Estimates, from a fitted model

For each compound: ML-estimated formation enthalpy [eV/atom]; ML-estimated thermal conductivity [W/(m K)]; ML-estimated Debye temperature [K]; ML-estimated shear modulus μ [gigapascals]; ML-estimated Young's modulus [GPa]
LiNd(WO4)2: -2.69 2.52 332 40.4 103
ZnAu2: -0.18 124 178 27.4 76
rhombohedral lanthanum cobalt iron oxide LaCo0.99Fe0.01O2.992 (R-3c): -2.57 4.87 410 70 181
GdFeSe3: -1.22 1.31 226 28.4 73
Sc-Pd compound ScPd4: -0.66 50 305 60 169
Sr6TbVSi8B4: -0.51 2.05 377 46.9 110
calcium thulium sulfide CaTm2S6: -1.85 1.93 301 35.4 89
Bi3Fe2I7S3: -0.39 0.52 129 9.9 25.3